Output of a DFT surrogate for materials that may not exist (not first-principles results).

Formula & Space group & Theory & Remark & Result \\
\hline
amorphous SiO2/HfO2 interface modified by an oxide layer of 75 at.% Nd and 25 at.% Ge on a cation basis & - & ML-r2SCAN & a learned potential made the glass; this method failed a lab check; the HfO2 is largely crystalline & threshold shift -0.46 V \\
TaEu2CaO6 & P21/c, #14 & ML-r2SCAN & - & shear modulus 68 GPa \\
IrBaGe3 & I4mm, #107 & ML-r2SCAN & - & phonon-limited resistivity at 300 K 28 μΩ cm \\
fcc cobalt(111)/Sr3SiO(100) interface & - & ML-r²SCAN+rVV10 with HSE06 band edges & this method failed a lab check & electron barrier 0.8 eV \\
AlIn gate electrode on a-SiO2 & - & ML-r2SCAN & a learned potential made the glass; this method failed a lab check & effective work function 4.0 eV \\
Mn2TeO5 & P2/c, #13 & ML-r²SCAN+U & - & estimated band gap 1.3 eV \\
amorphous Fe58Ni30Nb12 & - & ML-r2SCAN & a learned potential made the glass & density 8.2 g/cm³ \\
(111) Pd12VCa3 surface & Im-3m, #229 & ML-r2SCAN & - & work function 3.9 eV \\